Machine-learning estimates, not calculations

| formula | functional | remark | result |
|---|---|---|---|
| hexagonal Tm(0001) on a cubic CoGa(110) substrate | ML-r²SCAN+rVV10 | - | work of separation per unit area 3.49 J/m^2 |
| Ru(0001)–MnP-type PtSi(210) interface | ML-r²SCAN+rVV10 | this method has passed no lab check, and failed one on pairs that react | interface separation energy 3.34 J/m^2 |
| P4/mmm FePt(101) on Fd-3m Si(110) | ML-r²SCAN+rVV10 | this method failed a lab check: work of separation | work of separation per unit area 3.34 J/m^2 |
| C49 ZrSi2(010) on a hexagonal NbN(10-12) substrate | ML-r²SCAN+rVV10 | - | work of separation per unit area 4.2 J/m^2 |
| fcc Cu(111) on a cubic VH2(110) substrate | ML-r²SCAN+rVV10 | - | work of separation per unit area 2.55 J/m^2 |
| cubic YZn(110) on a tetragonal BaTiO3(110) substrate | ML-r²SCAN+rVV10 | this method failed a lab check: work of separation | work of separation per unit area 1.85 J/m^2 |
| Pm-3m ZrIr3(111) on P2/c ZnWO4(110) | ML-r²SCAN+rVV10 | this method failed a lab check: work of separation | work of separation per unit area 1.91 J/m^2 |
| In(101)–rutile-type MgF2(100) interface | ML-r²SCAN+rVV10 | this method failed a lab check: a work of adhesion's change between two substrates | interface separation energy 0.26 J/m^2 |
| P-3m1 SrMg2As2(0001) on P-3m1 ZrSe2(0001) | ML-r²SCAN+rVV10 | - | work of separation per unit area 0.51 J/m^2 |
| cubic Cu3Au(110) on a hexagonal WB2(0001) substrate | ML-r²SCAN+rVV10 | - | work of separation per unit area 4.04 J/m^2 |
| orthorhombic Ir2Si(001) on a cubic Co2MnSi(111) substrate | ML-r²SCAN+rVV10 | - | work of separation per unit area 4.32 J/m^2 |
| P4/mmm TiAlN2(001) [rock salt (100)] on R-3m RbHoSe2(10-11) | ML-r²SCAN+rVV10 | this method failed a lab check: work of separation | work of separation per unit area 0.65 J/m^2 |